| compound | symmetry | system | method | remark | result |
|---|---|---|---|---|---|
| monolayer MoSSe (Se side down) on TiN(100) | - | - | ML-r2SCAN+rVV10 | - | work per unit area to rigidly separate the interface 0.6 J/m^2 |
| glassy zinc aluminum zirconium oxide (Al/(Zn+Al+Zr) = 0.21, Zr/(Zn+Al+Zr) = 0.03) | - | - | ML-r2SCAN with HSE06's shift | a learned potential made the glass; this method failed a lab check | predicted Tauc gap energy ET 2.8 eV |
| interface between Sm and GaAs(001) | - | - | ML-r2SCAN with HSE06 band edges | this method failed a lab check; 4f levels left out | barrier height ΦBn 0.2 eV |
| BaMoO3(SeO3) | No. 14 | O self-interstitial | ML-hybrid DFT (HSE06) | further charges may be stable | E(+/0) - E_VBM 1.3 eV |
| Er2Ta2(PO4)4(SO4)(SeO4) | No. 1 | - | ML-hybrid DFT (HSE06) | 4f levels left out | predicted band gap 4.7 eV |
| In2SnSe4 | Pnma | - | ML-DFT (r2SCAN) | - | formation energy from the elements -0.6 eV atom⁻¹ |
| P63/mmc Re(0001) on I-42d CuBSe2(110) | - | - | ML-r2SCAN+rVV10 with HSE06 band edges | this method failed a lab check | barrier height ΦBn 1.3 eV |
| Y3CrSe6 (yttrium chromium selenide) | No. 58 | neutral Cr vacancy defect, under chromium-rich conditions | ML-r2SCAN+rVV10 | - | formation enthalpy 3.5 eV |